Estimated by a model fitted to DFT

- fluorite CaF2, mobile interstitial Pd carrying total charge +2: ML-r2SCAN activation energy for migration 2.15 eV
- WSe2, H_int carrying total charge -1, bulk 2H: estimated r2SCAN migration energy 0.69 eV
- SiC, Cr on interstitial sites, q = 0, 3C: ML-estimated r2SCAN activation energy for migration 3.18 eV
- zinc-blende ZnSe, +1 state of In interstitial: ML-predicted r2SCAN rate-limiting migration barrier 0.92 eV
- litharge-type SnO, Si on interstitial sites carrying total charge +2: ML-predicted r2SCAN activation energy for migration 1.1 eV
- Rh, Sb_Rh–V_Rh complex, fcc: ML-estimated r2SCAN activation energy for migration 1.74 eV
- bixbyite Y2O3, B_i in the +3 charge state: estimated HSE06 migration barrier 2.12 eV
- zinc-blende AlAs, Ar on interstitial sites in charge state 0: ML-predicted r2SCAN energy barrier for diffusion (excluding formation) 1.13 eV
- La2O3, Zr(i)^+2, hexagonal: ML-estimated r2SCAN migration energy 1.77 eV
- BN, Se in interstitial configuration with charge +2, zinc-blende: ML-r2SCAN rate-limiting migration barrier 3.06 eV
- zinc-blende CdTe, Se_Te with a neighbouring V_Te carrying total charge 0: estimated r2SCAN migration barrier 1.72 eV
- SiO2 (P3221), interstitial As diffusion, α-quartz, charge 0: ML-estimated r2SCAN energy barrier for diffusion (excluding formation) 0.72 eV
- Si2N2O, interstitially diffusing Ti [+4], orthorhombic: surrogate HSE06 hopping barrier for long-range diffusion 1.21 eV
- tetragonal ZrO2, mobile interstitial As in charge state +3: ML-estimated r2SCAN migration barrier 1.9 eV
- Y3Al5O12 (Ia-3d), Sn migration by the interstitial mechanism, garnet, charge +4: ML-r2SCAN migration energy 1.64 eV
- AlN (P63mc), interstitial S atoms in the +2 charge state, wurtzite: ML-estimated r2SCAN energy barrier for diffusion (excluding formation) 1.65 eV